These calculated values have been blurred a little, so none is exact

Q: What does approximate HSE06 give for N on O's site next to N on O's site in monoclinic ZrO2 in P21/c (remark: N_O–N_O(+6) may not be converged)?
A: The (4+/6+) charge transition level above the VBM is 0.53 eV.